ML-HSE06 predicts that an Al-for-Zr substitution (AlZr) in Mg4ZrN4 (space group No. 2) (remark: further charges may be stable) has a (0/-) charge transition level above the VBM of 0.66 eV.
ML-r2SCAN+rVV10 with HSE06 band edges predicts that a Cd vacancy defect (VCd) in Ca4MgCdNiS7 (space group No. 160) (remark: further charges may be stable) has a (0/-) charge transition level above the VBM of 0.59 eV.
ML-r2SCAN+rVV10 with HSE06 band edges predicts that a Mn vacancy defect (VMn) in Mn2SnTe2S (space group No. 36) (remark: further charges may be stable) has a (0/-) charge transition level above the VBM of 0.35 eV.
ML-HSE06 predicts that a B-for-N substitution (B_{N}) in Ca3VN3 (space group No. 63) (remark: further charges may be stable) has a (0/-) charge transition level above the VBM of 1.12 eV.
ML-HSE06 gives O on Br's site in SOBr4 (space group I4) (remark: further charges may be stable) a (0/-) charge transition level above the VBM of 1.04 eV.
ML-HSE06 predicts that a C-for-N substitution (CN) in Hf10Zn7N18 (space group No. 8) (remark: further charges may be stable) has a (0/-) charge transition level above the VBM of 0.44 eV.
ML-r2SCAN with HSE06 band edges gives the O self-interstitial (O_{i}) in K2CaScP3W2O17 (space group No. 143) (remark: further charges may be stable) a (0/-) charge transition level above the VBM of 2.78 eV.
ML-HSE06 predicts that a Ga-for-P substitution (GaP) in SrIn2P2 (space group No. 194) (remark: further charges may be stable) has a (0/-) charge transition level above the VBM of 0.21 eV.
ML-HSE06 predicts that a Ti-for-O substitution (TiO) in ordered Ga1.5Al0.5O3 (space group No. 2) (remark: further charges may be stable) has a (0/-) charge transition level above the VBM of 4.18 eV.
ML-HSE06 gives Cl on Se's site in Ag2BeGeSe4 (space group I-4) (remark: further charges may be stable) a (0/-) charge transition level above the VBM of 1.20 eV.
ML-DD-RSH-CAM gives a Si-for-Sr substitution (SiSr) in Ba2SrAs4 (space group No. 43) (remark: further charges may be stable) a (0/-) charge transition level above the VBM of 1.32 eV.
ML-HSE06 gives the P self-interstitial (P_{i}) in ordered In0.5Al0.5P (space group No. 122) (remark: further charges may be stable) a (0/-) charge transition level above the VBM of 1.42 eV.
ML-HSE06 predicts that a Mg-for-Cd substitution (MgCd) in ordered Cd0.25Zn0.75Te (space group No. 215) (remark: further charges may be stable) has a (0/-) charge transition level above the VBM of 2.23 eV.
ML-DD-RSH-CAM predicts that Pm on W's site in Na3Ag3W2O6F6 (space group R-3) (remark: further charges may be stable; 4f levels left out) has a (0/-) charge transition level above the VBM of 2.46 eV.
ML-r2SCAN+rVV10 with HSE06 band edges gives a K-for-Ba substitution (KBa) in BaSc2Te4 (space group No. 62) (remark: further charges may be stable) a (0/-) charge transition level above the VBM of 0.01 eV.
ML-DD-RSH-CAM predicts that a Hf-on-Li antisite defect (HfLi) in LiCrHfS4 (space group No. 74) (remark: further charges may be stable) has a (0/-) charge transition level above the VBM of 2.71 eV.